Surrogate-model predictions

crystal  space group  system  functional  remark  result
o-hafnium oxide  Pca21  Si–C complex (Si_Hf–C_Hf)  ML-HSE06  shallow levels aren't counted  (3+/2+) level's depth below the conduction band minimum 5.39 eV
α-quartz silica  P3221  Cu–Ge complex (Cu_i–Ge_Si)  ML-estimated HSE06  shallow levels aren't counted  (2+/+) level relative to the valence band maximum 1.32 eV
4H-silicon carbide  -  W–F complex (W_C–F_C)  ML-predicted HSE06  -  association energy (positive = bound) for Fermi level at the conduction band minimum 2 eV
m-zirconia  -  In–Hf complex (In_Zr–Hf_Zr)  ML-predicted HSE06  -  association energy (positive = bound) for Hf_Zr^{0} + In_Zr^{+} ⇌ (Hf_Zr-In_Zr)^{+} -0.02 eV
zinc-blende gallium arsenide  -  Mg–Ga complex (Mg_Ga–Ga_As)  ML-estimated HSE06  -  association energy (positive = bound) for Ga_As^{0} + Mg_Ga^{-} ⇌ (Ga_As-Mg_Ga)^{-} 0.36 eV
cubic O$_3$Sc$_2$  -  Na replacing Sc adjacent to Al replacing Sc  surrogate HSE06  -  association energy (positive = bound) for Al_Sc^{0} + Na_Sc^{0} ⇌ (Al_Sc-Na_Sc)^{0} 0.8 eV
tetragonal tin monoxide  P4/nmm  Fe hopping between interstitial positions, +2 charge state  surrogate HSE06  -  migration barrier 0.59 eV
corundum alumina  R-3c  Sb hopping between interstitial positions, +1 charge state  ML-r2SCAN  -  migration barrier 2.05 eV
wurtzite aluminum nitride  P63mc  Ga hopping between interstitial positions, -1 charge state  estimated r2SCAN  -  migration barrier 1.28 eV
cubic indium phosphide  F-43m  Y–Ta complex (Y_In–Ta_In)  estimated HSE06  -  association energy (positive = bound) for Ta_In^{0} + Y_In^{0} ⇌ (Ta_In-Y_In)^{0} 0.06 eV
α-gallium nitride  -  Ni–Cl complex (Ni_i–Cl_N)  ML-HSE06  -  association energy (positive = bound) for neutral defects 0.33 eV
rutile GeO2  P42/mnm  N on O's site next to S on O's site  ML-HSE06  -  association energy (positive = bound) for N_O^{0} + S_O^{3+} ⇌ (N_O-S_O)^{3+} 2.43 eV
wurtzite zinc oxide  P63mc  Mo hopping between interstitial positions, +3 charge state  surrogate r2SCAN  -  migration barrier 1.21 eV
beta-silicon nitride  -  H–Zr complex (H_i–Zr_Si)  estimated HSE06  shallow levels aren't counted  (+/-) level's depth below the conduction band minimum 2.77 eV
bixbyite indium oxide  Ia-3  H hopping between interstitial positions, -1 charge state  ML-estimated r2SCAN  -  migration barrier 1.33 eV
zinc-blende ZnS  -  Se–Mg complex (Se_S–Mg_Zn)  surrogate HSE06  shallow levels aren't counted  (+/0) level relative to the valence band maximum 0.23 eV
BN (boron nitride)  F-43m  Mg–F complex (Mg_B–F_N)  ML-estimated HSE06  shallow levels aren't counted  (+/0) level relative to the valence band maximum 4.16 eV
Ge  Fd-3m  Fe migration by the vacancy mechanism, diamond-cubic, on Ge's site, paired with a vacancy of Ge, charge +3  estimated r2SCAN  -  migration barrier 1.19 eV
hexagonal La2O3  P-3m1  interstitial Fe next to interstitial H  ML-predicted HSE06  -  association energy (positive = bound) for Fe_i^{2+} + H_i^{+} ⇌ (Fe_i-H_i)^{3+} -0.08 eV
rhombohedral lithium tantalate  R3c  S hopping between interstitial positions, +2 charge state  estimated HSE06  -  migration barrier 1.26 eV
fluorite-type calcium fluoride  Fm-3m  Sr hopping between interstitial positions, +2 charge state  ML-r2SCAN  -  migration barrier 2.42 eV
B1 magnesium oxide  -  Na–Cd complex (Na_i–Cd_Mg)  surrogate HSE06  shallow levels aren't counted  (+/0) level relative to the valence band maximum 5.85 eV
ZnTe (zinc telluride)  F-43m  N–Ga complex (N_i–Ga_Te)  estimated HSE06  -  association energy (positive = bound) for Fermi level at the conduction band minimum 0.02 eV
zinc-blende SiGe  F-43m  K on Ge's site next to interstitial F, an ordered alloy  estimated HSE06  -  association energy (positive = bound) for K_Ge^{0} + F_i^{-} ⇌ (K_Ge-F_i)^{-} 1.21 eV